Estimates for ideal, clean interfaces

crystal	theory	remark	work of separation [J/m²]
MgGeAs2(100) [I-42d]/CaMg2N2(0001) [P-3m1] junction	ML-predicted r2SCAN+rVV10	-	1.27
MoP(10-11) [P-6m2]/SeO2(100) [P4_2/mbc] junction	ML-predicted r2SCAN+rVV10	this method failed a lab check: work of separation	1.27
CoSn(0001) [P6/mmm]/Ni3P(110) [I-4] junction	ML-predicted r2SCAN+rVV10	-	3.09
PdCoO2(01-12) [R-3m]/VNi3(112) [I4/mmm] junction	ML-predicted r2SCAN+rVV10	-	3.2
NiSi(001) [Pnma]/Pt(100) [Fm-3m] junction	ML-predicted r2SCAN+rVV10	-	4.86
Ca(100) [Fm-3m]/MgCu2(100) [Fd-3m] junction	ML-predicted r2SCAN+rVV10	-	1.91
MoSi2(001) [I4/mmm]/Y2C3(110) [I-43d] junction	ML-predicted r2SCAN+rVV10	-	2.65
Pm-3m ErMg(100) on C2/m CuAl(001)	ML-predicted r2SCAN+rVV10	-	3.16
C(111) [Fd-3m]/SiC(110) [F-43m] junction	ML-predicted r2SCAN+rVV10	-	5.83
P6222 TaGe2(0001) on Pnnm RuP2(010)	ML-predicted r2SCAN+rVV10	this method failed a lab check: work of separation	2.53
ZnCr2O4(100) [Fd-3m]/OsP2(010) [Pnnm] junction	ML-predicted r2SCAN+rVV10	-	1.98
Nb(110) [Im-3m]/Ni3B(001) [Pnma] junction	ML-predicted r2SCAN+rVV10	-	4.67
NdCd(110) [Pm-3m]/VB2(10-12) [P6/mmm] junction	ML-predicted r2SCAN+rVV10	-	2.96
V2GaC(10-10) [P6_3/mmc]/HoTe(100) [Fm-3m] junction	ML-predicted r2SCAN+rVV10	-	1.25
PdCoO2(0001) [R-3m]/CaMg2As2(0001) [P-3m1] junction	ML-predicted r2SCAN+rVV10	this method failed a lab check: work of separation	2.64
CsH(110) [Fm-3m]/CaO2(001) [I4/mmm] junction	ML-predicted r2SCAN+rVV10	-	0.48
film of La(001) on YPO4(100)	ML-predicted r2SCAN+rVV10	this method failed a lab check: a work of adhesion's change between two substrates	1.13
Pm-3m BaNbO3(110) on P63/mmc Mg(0001)	ML-predicted r2SCAN+rVV10	-	0.94
Pnma IrSi(010) on P-4m2 AlInP2(100) [zincblende (110)]	ML-predicted r2SCAN+rVV10	this method failed a lab check: work of separation	2.08
VN(100) [Fm-3m]/MoO2(10-1) [P2_1/c] junction	ML-predicted r2SCAN+rVV10	-	1.72
Pd2B(010) [Pnnm]/NaBr(100) [Fm-3m] junction	ML-predicted r2SCAN+rVV10	this method failed a lab check: work of separation	0.58
NbAs(001) [I4_1md]/SnO(001) [P4/nmm] junction	ML-predicted r2SCAN+rVV10	this method failed a lab check: work of separation	1.92
Pm-3m LaMg(110) on P-3m1 La2O3(0001)	ML-predicted r2SCAN+rVV10	this method failed a lab check: work of separation	1.08
Tm2O2S(0001) [P-3m1]/Li2ZrF6(10-11) [P-31m] junction	ML-predicted r2SCAN+rVV10	-	0.68